The (10-14) facet of FeF3 (ferric fluoride) (R-3c, rhombohedral) was studied in ML-r²SCAN+U, where its predicted surface bandgap Eg equals 2.9 eV.
Within ML-r²SCAN, ThU3In3RuN4 (P4/nmm, tetragonal) is found to have a density of states at the Fermi energy of 0.51 per eV per atom.
Within ML-r²SCAN, FeNi2Pt8 (C2/m, monoclinic) is found to have a smallest eigenvalue of the unscreened plasma frequency tensor of 3.8 eV.
Cs2HgO2 (I4/mmm, tetragonal) was studied in ML-r²SCAN, where its ZPVE equals 31 meV atom⁻¹.
CsNa2Cd2F7 (I4/mmm) was studied in ML-r²SCAN, where its effective mass of electrons in the (001) plane equals 0.5 m₀.
CaAl2As2O7 (R32, rhombohedral) was studied in ML-r²SCAN, where its Fröhlich α (electrons) equals 4.
Within ML-r²SCAN, Ca2Al3CuAg2Pd6 (R3m, rhombohedral) is found to have a ΔHf (incl. SOC) of -0.6 eV per atom.
Ge8H6O6Pb (P-1, triclinic) was studied in ML-r²SCAN+rVV10, where its mass density equals 4.4 g/cc.
Mg (0001) on W2C (101) (ζ-Fe2N type) was studied in ML-r²SCAN+rVV10, where its interface spacing equals 1.8 Å.
Within ML-r²SCAN+rVV10, the Ag2InGaTe2Se2(110) surface (C2, monoclinic) (from the bulk band edges) is found to have an E_vac − E_CBM of 4.8 eV.
Within ML-r²SCAN, HfTi2Al2TeP4Pd4 (C2/m) is found to have a longitudinal acoustic velocity of 5.1 km s⁻¹.
Within ML-r²SCAN, Pt4Zn4Au5 (I4/m) is found to have an ε″ (interband, 3 eV) of 11.
LaY5Ge2Mo4Rh5 (C2, monoclinic) was studied in ML-r²SCAN, where its mass density equals 8.1 g/cc.
Within ML-r²SCAN, Th9Si6Hg2Se2S3 (P2_1/m, monoclinic) is found to have a Young's modulus of elasticity of 113 GPa.
a body-centered cubic Nb (110)/hexagonal close-packed Lu (0001) stack, coincidence cell 2 was studied in ML-r²SCAN+rVV10, where its contact potential equals 1.2 eV.
Within ML-r²SCAN, SrInGa3 (Pnma, orthorhombic) is found to have a product of resistivity and electron mean free path along the least favourable axis of 51 ×10⁻¹⁶ Ω m².